At the ML-r2SCAN level, Zr6Ge18B6Mo5Ir (space group C222) shows an interband contribution to ε2 at 0.5 eV of 39.6.
At the ML-r2SCAN level, the Zn-Ni-Rh-Sn compound Zn₂NiRh₃Sn₄ (space group P-4m2) shows an interband contribution to ε2 at 0.5 eV of 76.
At the ML-r2SCAN level, CaScNi₄GeP₃ (space group P4/m) shows an interband contribution to ε2 at 0.5 eV of 50.
According to ML-r2SCAN, SrNb14Au (space group P4/mmm) has an interband contribution to ε2 at 0.5 eV of 123.
At the ML-r2SCAN level, the Sc-Ga compound ScGa₅ (space group R-3m) shows an interband contribution to ε2 at 0.5 eV of 121.
According to ML-r2SCAN, the Ba-Ag-In compound Ba₅Ag₂In (space group I4/mcm) has an interband contribution to ε2 at 0.5 eV of 55.
At the ML-r2SCAN level, the magnesium iridium phosphide MgIrP (space group P4/nmm) shows an interband contribution to ε2 at 0.5 eV of 12.4.
According to ML-r2SCAN, MgSc₈InRu₆W₅ (space group P-3m1) has an interband contribution to ε2 at 0.5 eV of 67.